ML estimates for real and hypothetical materials:

[ML-hybrid DFT (HSE06)] Ag5Mg7Sr in Imm2, orthorhombic: predicted band gap = 0.00 eV
[ML-hybrid DFT (HSE06)] Fr6Rb3Mn4Mo2Br23 in Pm: predicted band gap = 2.55 eV
[ML-hybrid DFT (HSE06)] KC12PF6 in R-3m, rhombohedral: predicted band gap = 0.66 eV
[ML-hybrid DFT (HSE06)] Tl3InP2Te2Se4 in Cc: predicted band gap = 1.54 eV
[ML-hybrid DFT (HSE06)] YGa3S6 in P2_1/c, monoclinic: predicted band gap = 3.21 eV
[ML-hybrid DFT (HSE06)] Pd4AmCs4 in C2/m, monoclinic: predicted band gap = 0.00 eV
[ML-HSEsol] Mg2B2O5 in Imm2, orthorhombic: predicted band gap = 6.02 eV
[ML-hybrid DFT (HSE06)] Sr2LiYB4S10 in P-1: predicted band gap = 3.58 eV
[ML-hybrid DFT (HSE06)] Ge7As2Ir7RuSe7 in R-3, rhombohedral: predicted band gap = 0.84 eV
[ML-DD-r2SCANH with spin-orbit coupling] Lu4Mg3O9 in R3, rhombohedral: predicted band gap = 6.57 eV
[ML-hybrid DFT (HSE06)] Na2ZnZrSeS3 in Cm: predicted band gap = 1.58 eV
[ML-hybrid DFT (HSE06)] NbSrCsS4 in P2_1/m, monoclinic: predicted band gap = 3.21 eV